{"compound": "CsLaO₂", "space_group": "#166", "method": "ML-r²SCAN and r²SCAN+rVV10", "maximum polar-mode LO frequency ω_LO [1/cm]": 452}
{"compound": "Ag₂OF₂", "space_group": "#12", "method": "ML-DFT (r2SCAN)", "maximum polar-mode LO frequency ω_LO [1/cm]": 1065}
{"compound": "Zr₂Ni₂AlBi", "space_group": "#122", "method": "ML-r²SCAN and r²SCAN+rVV10", "maximum polar-mode LO frequency ω_LO [1/cm]": 312}
{"compound": "LiAl2Mo3O8", "space_group": "R-3m", "method": "ML-r²SCAN+U and HSE06", "maximum polar-mode LO frequency ω_LO [1/cm]": 778}
{"compound": "Ca₃NbO₅", "space_group": "#14", "method": "ML-DFT (r2SCAN)", "maximum polar-mode LO frequency ω_LO [1/cm]": 693}
{"compound": "BeSiAsP", "space_group": "#9", "method": "ML-DFT (r2SCAN)", "maximum polar-mode LO frequency ω_LO [1/cm]": 601}
{"compound": "CH₄N₃K", "space_group": "#62", "method": "ML-r²SCAN and r²SCAN+rVV10", "maximum polar-mode LO frequency ω_LO [1/cm]": 3600}
{"compound": "CdNiF₄", "space_group": "#130", "method": "ML-r²SCAN+U and HSE06", "maximum polar-mode LO frequency ω_LO [1/cm]": 532}
{"compound": "ZnMnGa₂O₅", "space_group": "#2", "method": "ML-r²SCAN+U and HSE06", "maximum polar-mode LO frequency ω_LO [1/cm]": 730}
{"compound": "RaSrMnO₄", "space_group": "#107", "method": "ML-r²SCAN+U and HSE06", "maximum polar-mode LO frequency ω_LO [1/cm]": 645}
{"compound": "CuGa₄O₇", "space_group": "#63", "method": "ML-r²SCAN and HSE06", "maximum polar-mode LO frequency ω_LO [1/cm]": 787}
{"compound": "Zr₂SiTe₂SeS₃", "space_group": "#6", "method": "ML-r²SCAN+rVV10 and r²SCAN", "maximum polar-mode LO frequency ω_LO [1/cm]": 537}
{"compound": "Fr₂Ba₈NiSb₆O₄", "space_group": "#5", "method": "ML-r²SCAN+rVV10 and r²SCAN", "maximum polar-mode LO frequency ω_LO [1/cm]": 398}
{"compound": "Cs₆Zr₄Te₁₁S₆", "space_group": "#122", "method": "ML-r²SCAN and r²SCAN+rVV10", "maximum polar-mode LO frequency ω_LO [1/cm]": 375}
{"compound": "Na3I2Br", "space_group": "Immm", "method": "ML-r²SCAN and r²SCAN+rVV10", "maximum polar-mode LO frequency ω_LO [1/cm]": 199}
{"compound": "cesium manganese fluoride (CsMnF₃)", "space_group": "#221", "method": "ML-r²SCAN+U and HSE06", "maximum polar-mode LO frequency ω_LO [1/cm]": 426}